Approximate values: calculated results with some random noise added.

The entry for the Sr_La-Sr_La complex in rhombohedral LAO records the approximate HSE06 E_bind (neutral pair from neutral constituents, positive means attraction) as about 0.12 eV.
Property: metastable transition level ε(2+/1+) measured from the VBM; system: the V_Ge-Si_Ge complex in rutile germania (remark: Si_Ge–v_Ge(+2) can rearrange into a lower defect; Si_Ge–v_Ge can rearrange into a lower defect); approximate r2SCAN value: 0.03 eV.
We consider R-3m Sr3P2O8(01-12)/Ia-3 Lu2O3(110), for which the approximate r2SCAN+rVV10 work of separation (WoS) is about 1.32 J/m2.
For V3Si/Si(001), with P segregation (remark: this method failed its lab check), the electron injection barrier expected from approximate r2SCAN with HSE06 band edges is 0.3 eV.
The table lists the approximate r2SCAN minimum computed energy of the pair at 3.81 Å relative to the pair at its shortest separation (total charge +1) for the V_O-Ga_Sn complex in rutile tin dioxide as 1.05 eV.
In approximate r2SCAN, the activation energy for diffusion associated with nickel-vacancy-assisted migration of nickel-site ruthenium in Ni (nickel) is about 3.36 eV.
System: PtGe2/GaN(10-10) (remark: this method failed its lab check); functional: approximate r2SCAN with HSE06 band edges; electron injection barrier: 0.8 eV.
For H migration by the interstitial mechanism in ZrSiO4 (I41/amd, zircon-type, charge -1), the approximate HSE06 barrier to long-range migration in three dimensions is about 0.28 eV.
The table lists the approximate r2SCAN (VASP, relaxed) n-SBH change for S for Si in plane 1 (site 2, with 1 Ti and 4 Si as neighbours) at a contact of amorphous Ti0.33Si0.67 on Si, sample 3 as -0.25 eV.
The n-SBH change that approximate HSE06 with spin–orbit coupling assigns to P_Si on the film side of the a-Ti0.50(Si,Ge)0.50/Si0.5Ge0.5 contact (wide sample 3, site 21, neighbors: 6 Ti + 1 Ge + 1 Si) is about -0.1 eV.
Based on approximate r2SCAN+rVV10 with HSE06 band edges, the ΔEc (film relative to the substrate) for R-3m Sb2Te3(0001) on top of Pm-3m LaAlO3(110) is estimated at -2.02 eV.
The transition level ε(1+/1-) measured from the VBM for a H_i center in 3C-silicon carbide, according to approximate HSE06, is about 1.7 eV.
Entry for the N_O-Ge_La complex in A-lanthana: approximate PBE0 metastable transition level ε(4+/3+) measured from the VBM = 2.22 eV.
